Estimated by a model fitted to DFT

Crystal; Method; Remark; Ideal work of separation [J/m²]
ZrC(100) on HfRu(100); surrogate r2SCAN+rVV10; -; 5.02
RuO2(101) on CoPt(001); surrogate r2SCAN+rVV10; -; 3.35
TiN(001) on top of rutile-type IrO2(110); surrogate r2SCAN+rVV10; this method has passed no lab check, and failed one on pairs that react; 3.13
TmAu(110) on tetragonal HfO2(100); surrogate r2SCAN+rVV10; this method failed a lab check: work of separation; 2.39
HoTe(100) on Th2N2Te(103); surrogate r2SCAN+rVV10; this method failed a lab check: work of separation; 1.07
LuS(100) on ThRh3(100); surrogate r2SCAN+rVV10; -; 3.28
Pmmn Cu3Sn(100) on Cmcm BaPd(010); surrogate r2SCAN+rVV10; -; 1.4
Ir(110) on WSi2(110); surrogate r2SCAN+rVV10; -; 5.28
P63/mmc Nb2AlC(0001) on P63/mmc NiAs(10-11); surrogate r2SCAN+rVV10; -; 4.35
P4/mmm Sr2Nb5O9(001) on I4/mmm Ca4As2O(001); surrogate r2SCAN+rVV10; this method failed a lab check: work of separation; 0.94
GdGaO3(100) on Si(110); surrogate r2SCAN+rVV10; -; 2.02
YZn(100) on CuInTe2(103); surrogate r2SCAN+rVV10; this method failed a lab check: work of separation; 2.32
Fd-3m LaMg2(111) on P63/mmc Zr(10-10); surrogate r2SCAN+rVV10; -; 2.5
Cmcm FeAl6(111) on Im-3m Nb(100); surrogate r2SCAN+rVV10; -; 3.84
Sr2Nb5O9(001) on Ti2C(110); surrogate r2SCAN+rVV10; -; 2.4
ThIr5(11-21) on GeSe(100); surrogate r2SCAN+rVV10; this method failed a lab check: work of separation; 2.23
P63/mmc Ru(0001) on C2/c Al2Ge2O7(110); surrogate r2SCAN+rVV10; this method failed a lab check: work of separation; 1.16
NbAu2(10-10) on Si(110); surrogate r2SCAN+rVV10; this method failed a lab check: work of separation; 3.47
Nb4AlC3(0001) on AlGaN2(100) [wurtzite (11-20)]; surrogate r2SCAN+rVV10; this method failed a lab check: work of separation; 3.01
AuZn(110) on NiSi(001); surrogate r2SCAN+rVV10; -; 2.56
CoAl(110) on La10Si8O3(10-10); surrogate r2SCAN+rVV10; -; 2.51
RbHoS2(0001) on ZnSnP2(110); surrogate r2SCAN+rVV10; -; 0.23
Fe3Al(110) on ZrAl3(101); surrogate r2SCAN+rVV10; -; 3.16
PdCoO2(0001) on SiO2(101) (I-42d); surrogate r2SCAN+rVV10; this method failed a lab check: work of separation; 2.54
Ba(110) on VSi2(11−21) (C40 structure); surrogate r2SCAN+rVV10; this method has passed no lab check, and failed one on pairs that react; 1.74
Li(110) on top of rock salt-type TaC(001); surrogate r2SCAN+rVV10; this method has passed no lab check, and failed one on pairs that react; 1.79
NaHF2(01-12) on ScAlCO(01-12); surrogate r2SCAN+rVV10; -; 0.84
In(101) on TaVO5(010); surrogate r2SCAN+rVV10; this method failed a lab check: work of separation; 0.63
Ti8C5(01-15) on PtSi(100); surrogate r2SCAN+rVV10; -; 3.48
R-3m PdCoO2(0001) on P3221 SiO2(10-10); surrogate r2SCAN+rVV10; this method failed a lab check: work of separation; 3.33
CoGe(100) on LiTa3O8(110); surrogate r2SCAN+rVV10; this method failed a lab check: work of separation; 0.68
P42/mnm Ti2N(110) on R-3m RbSmO2(10-14); surrogate r2SCAN+rVV10; this method failed a lab check: work of separation; 1.82